Learned estimates of DFT results for possibly hypothetical materials

Within ML-r²SCAN+rVV10, a neutral Sr vacancy in SrSe (Cmcm) (Sr-rich) is found to have a formation energy of 6.7 eV.
V_Ca⁰ in Ca₆Pt₂Ag (Immm) (under calcium-rich conditions) was studied in ML-DFT (r2SCAN), where its formation energy equals 1.4 eV.
Within ML-DFT (r2SCAN), V_Ru⁰ in ReRuOsIr (P3̄m1) (under ruthenium-rich conditions) is found to have a formation energy of 3.2 eV.
A neutral O vacancy in ErIn2RhO6 (P1) (O-rich) was studied in ML-DFT (r2SCAN), where its formation energy equals 3.9 eV.
Within ML-DFT (r2SCAN), V_Pd⁰ in Nd₅Pd₆Ga₁₁ (Cmmm) (under palladium-rich conditions) is found to have a formation energy of 1.8 eV.
A neutral Sr vacancy in SrY3Ga2Cu5Ag (Immm) (Sr-rich) was studied in ML-DFT (r2SCAN), where its formation energy equals 2.4 eV.
Within ML-DFT (r2SCAN), V_N⁰ in Cd₂Mo₁₀N₁₃ (P4/mbm) (under nitrogen-rich conditions) is found to have a formation energy of 0.7 eV.
Within ML-DFT (r2SCAN), v_Ti⁰ in TiVB₄ (Immm) (under titanium-rich conditions) is found to have a formation energy of 3.9 eV.
Within ML-DFT (r2SCAN), V_Sr⁰ in Sr₂Au₆Ga (P4₂/m) (under strontium-rich conditions) is found to have a formation energy of 3.3 eV.
V_Ce⁰ in CeNi₂Ge₂ (I4/mmm) (under cerium-rich conditions) was studied in ML-DFT (r2SCAN), where its formation energy equals 4.4 eV.
Within ML-DFT (r2SCAN), a neutral Cu vacancy in TaVCu6Se8 (Pmn21) (Cu-rich) is found to have a formation energy of 0.6 eV.
V_O⁰ in Bi₂Se₂NO₃ (P2₁/c) (under oxygen-rich conditions) was studied in ML-DFT (r2SCAN), where its formation energy equals 2.6 eV.